Surrogate-model predictions

At the ML-predicted HSE06 level, rhenium replacing a gallium atom paired with a beryllium interstitial in wurtzite GaN shows a reaction energy gain for Re_Ga(+2) + Be_i(+2) → Re_Ga–Be_i(+4) of -1.74 eV.
At the ML-HSE06 level, W occupying one Hf site directly beside La on the Hf sublattice in polar orthorhombic HfO2 in Pca21 shows a complex binding energy for total charge 0 of 0.4 eV.
According to ML-estimated HSE06, In on the Y sublattice with substitutional Zn on the Y site as its nearest neighbour in cubic Y2O3 in Ia-3 has a fixed-charge binding energy for In_Y(0) + Zn_Y(+1) → In_Y–Zn_Y(+1) of 0.4 eV.
According to estimated r2SCAN, interstitially diffusing Hf [+1] in ZnS (zinc-blende) has a migration barrier of 1.47 eV.
According to ML-predicted HSE06, a complex of substitutional sulfur on the nitrogen sublattice and interstitial sodium in β-Si3N4 (remark: shallow levels aren't counted) has a transition level above valence band (+2/0) of 3.54 eV.
According to surrogate HSE06, a complex of the Mn_i defect and a single Sc atom replacing Si at nearest-neighbour separation in 4H-SiC (remark: shallow levels aren't counted) has a +2/+1 level, VBM-referenced of 0.58 eV.
According to ML-HSE06, the Si_W substitutional defect with La substituting for W as its nearest neighbour in 2H-WS2 in P63/mmc has a stabilization energy of the pair in La_W(-1) + Si_W(-1) → La_W–Si_W(-2) of 0.43 eV.
According to surrogate hybrid DFT (HSE06), N on O's site next to interstitial vanadium (V, which isn't a vacancy) in monoclinic ZrO2 in P21/c has a pairing energy ((N_O–vanadium_i)•••••• from N_O••• + vanadium_i•••, positive if bound) of -0.87 eV.
At the ML-estimated HSE06 level, a nearest-neighbor pair of an extra, interstitial K atom and an extra, interstitial Cu atom in cassiterite (SnO2) shows a binding energy of the pair in charge state +3 of -0.56 eV.
At the ML-r2SCAN level, migration of interstitial molybdenum in HfSiO4 in I41/amd (zircon-type, charge 0) shows a migration barrier of 0.94 eV.
At the ML-r2SCAN level, Cl on O moving with a neighbouring V_O in the +1 charge state in La2O3 (hexagonal) shows an activation energy for migration of 2.63 eV.
According to ML-predicted r2SCAN, diffusing N interstitials in charge state +3 in Cu2O in Pn-3m (cuprite) has a migration enthalpy of 1.12 eV.